ML-DFT-r2SCAN predicts that a (100)-oriented Sc3Ta2NbO12 surface in Cmce, no. 64 has a surface energy per unit area of 0.9 J/m^2.
an ML model of a learned potential predicts that a-Ge0.33As0.08Se0.59 has a ρ of 4.3 g/cc.
ML-DFT-r2SCAN gives Sr4La3Al7Zn2Ni8 in F222, no. 22 a plasma frequency of 2.7 eV.
ML-r2SCAN+rVV10 gives a pair of Nb_S and S_Nb antisite defects in KNbS2 in R3m, no. 160 (charge: 0) an E_f (close antisite pair) of 7.9 eV.